Sc₃Ag₄Zn₂ in Cccm, No. 66 by ML-r2SCAN → density of states at the Fermi level 0.600 per eV per atom
Sc5RuIn4 in P4/mmm by ML-r2SCAN → density of states at the Fermi level 0.451 per eV per atom
La₃Fe₂NiSn₆Ge₃ in I4mm, No. 107 by ML-r2SCAN → density of states at the Fermi level 0.426 per eV per atom
PuNiGa in P6̄2m, No. 189 by ML-r2SCAN → density of states at the Fermi level 0.88 per eV per atom
Mg2Ir5Be4 in Fmmm by ML-r2SCAN → density of states at the Fermi level 0.520 per eV per atom
GdCu₂ in Fd3̄m, No. 227 by ML-r2SCAN → density of states at the Fermi level 0.559 per eV per atom
Mg₃Cu₃Ga₂B in P6̄2m, No. 189 by ML-r2SCAN → density of states at the Fermi level 0.275 per eV per atom
Zr₂NpScBe₁₃Cu₃ in Pmm2, No. 25 by ML-r2SCAN → density of states at the Fermi level 0.354 per eV per atom
YLuSi₆B₂Rh₈ in P4̄m2, No. 115 by ML-r2SCAN → density of states at the Fermi level 0.240 per eV per atom
Mn₂InN in R3m, No. 160 by ML-r2SCAN → density of states at the Fermi level 0.420 per eV per atom
HfMn₃Pt₁₂ in P4/mmm, No. 123 by ML-r2SCAN → density of states at the Fermi level 0.693 per eV per atom
HTa₈Rh₄ in I4/mmm, No. 139 by ML-r2SCAN → density of states at the Fermi level 0.676 per eV per atom
CaCr3(BO3)4 in R32 by ML-r²SCAN+U → density of states at the Fermi level 0.273 per eV per atom
La₈CuAu₂ in C2/m, No. 12 by ML-r2SCAN → density of states at the Fermi level 0.88 per eV per atom
SrPdAs in Pmmn by ML-r2SCAN → density of states at the Fermi level 0.367 per eV per atom
La₃RuSn₃ in C2/m, No. 12 by ML-r2SCAN → density of states at the Fermi level 0.640 per eV per atom
V₂Pd₉Ag in P4/mmm, No. 123 by ML-r2SCAN → density of states at the Fermi level 0.85 per eV per atom
Sr2ErAl3Cu6Si6 in Pmmn by ML-r2SCAN → density of states at the Fermi level 0.234 per eV per atom
CaIr₂Y in I4₁/amd, No. 141 by ML-r2SCAN → density of states at the Fermi level 0.437 per eV per atom
MnB₅Pd in P6₃/mmc, No. 194 by ML-r2SCAN → density of states at the Fermi level 0.223 per eV per atom
Y₈SnBi₅ in I4̄, No. 82 by ML-r²SCAN+rVV10 → density of states at the Fermi level 0.422 per eV per atom
BaHoMn₂O₅ in P4/nmm, No. 129 by ML-r²SCAN+U → density of states at the Fermi level 0.0680 per eV per atom
Ca2PtSi2 in C2/m by ML-r2SCAN → density of states at the Fermi level 0.362 per eV per atom
URhSn in P6̄2m, No. 189 by ML-r2SCAN → density of states at the Fermi level 0.661 per eV per atom
Y₅Zn₅Ga₃Fe₆Ag₅ in Pmmm, No. 47 by ML-r2SCAN → density of states at the Fermi level 0.533 per eV per atom
Sr₁₁InFe₁₂O₃₅ in Cmmm, No. 65 by ML-r²SCAN+U → density of states at the Fermi level 0.087 per eV per atom
Th₅Sb₃ in Pnma, No. 62 by ML-r2SCAN → density of states at the Fermi level 0.80 per eV per atom
Zn2In4Al3 in P3m1 by ML-r2SCAN → density of states at the Fermi level 0.387 per eV per atom
Sc₂ZrRh₃ in P4/mmm, No. 123 by ML-r2SCAN → density of states at the Fermi level 0.649 per eV per atom
Zr10Al6B in P-31m by ML-r2SCAN → density of states at the Fermi level 0.83 per eV per atom
La₈Ge₅P in I4̄, No. 82 by ML-r2SCAN → density of states at the Fermi level 0.80 per eV per atom
Ga₅Cu₄Ag₄ in I4/m, No. 87 by ML-r2SCAN → density of states at the Fermi level 0.262 per eV per atom